Output of a DFT surrogate for real and hypothetical materials (not calculations).

Task: estimate the ML-r²SCAN result for UGaAs (space group P4/nmm, #129).
Answer: unscreened Drude plasma energy 2.73 eV

Task: estimate the ML-r2SCAN and r2SCAN+rVV10 result for CdSnSe3 (space group C2221, #20).
Answer: electronic polarizability volume 24.6 Å³ per formula unit

Task: estimate the ML-DD-r2SCANH with spin-orbit coupling result for Mg4AlZn8FeTe6S8 (space group Amm2, #38).
Answer: offset of the lowest direct gap above the band gap computed with DD-r²SCANH 0.054 eV

Task: estimate the ML-r²SCAN result for Sc2NiGe2 (space group C2/m).
Answer: C44 68.3 GPa